# Properties predicted by machine learning for materials that may not exist

Task: estimate the ML-r²SCAN result for Sc8OsCu2 (C2/m).
Answer: plasma frequency ωp 1.44 eV

Task: estimate the ML-r²SCAN result for Zr6GeIr5 (Immm).
Answer: plasma frequency ωp 3.70 eV

Q: What does ML-r²SCAN give for La9Zn7Si9Ni12Pd4 (C2/m)?
A: The plasma frequency ωp is 2.57 eV.

Task: estimate the ML-r²SCAN result for Cu3Bi2Se2 (C2/m).
Answer: plasma frequency ωp 3.58 eV